Formula & Symmetry & Method & Volume per atom [Å3/atom] \\
\hline
ISiTe$_3$ & P$\bar{3}$1m & ML-optB86b-vdW & 36 \\